Surrogate-model predictions

Within estimated r²SCAN+rVV10, the Fm-3m RbF(100)/R-3m CaCN2(01-12) interface is found to have a W_sep of 0.38 J m⁻².
Within estimated r²SCAN+rVV10, the I4/m Nb21S8(110)/I4/mcm CuAl2(101) interface is found to have a W_sep of 3.94 J m⁻².
Within estimated r²SCAN+rVV10, the P6_322 Ni3N(0001)/R-3 ScCl3(0001) interface (remark: this method failed a lab check: work of separation) is found to have a W_sep of 0.45 J m⁻².
the Fd-3m LaMg2(111)/Fm-3m Rh(100) interface was studied in estimated r²SCAN+rVV10, where its W_sep equals 4.23 J m⁻².
the Mo(110)/SrF2(111) (fluorite structure) interface was studied in estimated r²SCAN+rVV10 (remark: this method failed a lab check: a work of adhesion's change between two substrates), where its W_sep equals 0.58 J m⁻².
Fm-3m Co2MnSi(111) on I41/amd Sn(101) was studied in estimated r²SCAN+rVV10, where its W_sep equals 3.12 J m⁻².
the P-6m2 MoP(0001)/P4_2/nmc Nb4O5(201) interface was studied in estimated r²SCAN+rVV10, where its W_sep equals 3.95 J m⁻².
the P6_3mc ZnO(10-10)/Fm-3m NaI(100) interface was studied in estimated r²SCAN+rVV10, where its W_sep equals 0.51 J m⁻².
the Fm-3m Pt(100)/Pnma BaCl2(001) interface was studied in estimated r²SCAN+rVV10 (remark: this method failed a lab check: work of separation), where its W_sep equals 0.81 J m⁻².
Within estimated r²SCAN+rVV10, the Fm-3m Ni(100)/R-3m Y2C(10-14) interface is found to have a W_sep of 3.02 J m⁻².
Within estimated r²SCAN+rVV10, I-4 Ni3P(110) on F-43m TiCoSb(100) (remark: this method failed a lab check: work of separation) is found to have a W_sep of 2.75 J m⁻².
Pd(001) on MgF2(110) (rutile structure) was studied in estimated r²SCAN+rVV10 (remark: this method failed a lab check: a work of adhesion's change between two substrates), where its W_sep equals 0.63 J m⁻².
the P6_3/mmc Ti2GaN(0001)/I4/mmm Pr2O2Te(101) interface was studied in estimated r²SCAN+rVV10 (remark: this method failed a lab check: work of separation), where its W_sep equals 1.62 J m⁻².
Within estimated r²SCAN+rVV10, the P2_1/c Co2Al9(001)/R-3m CuGaO2(01-12) interface (remark: this method failed a lab check: work of separation) is found to have a W_sep of 1.81 J m⁻².
Within estimated r²SCAN+rVV10, the Pm-3m SrMg(110)/Fd-3m C(100) interface (remark: this method failed a lab check: work of separation) is found to have a W_sep of 3.25 J m⁻².
Within estimated r²SCAN+rVV10, the Fm-3m CoSi2(111)/P-31c Ti3O(0001) interface is found to have a W_sep of 4.32 J m⁻².